# Surrogate-model predictions (not simulated directly)

We ran ML-r²SCAN+rVV10 on Si₉H₁₄S₅ (P2₁) and found that its bulk-to-shear modulus ratio is 1.75.

When Cr₂OSe₂ (Cmc2₁) is calculated with ML-r²SCAN, the m*_DOS (electrons) is 2.8 m0.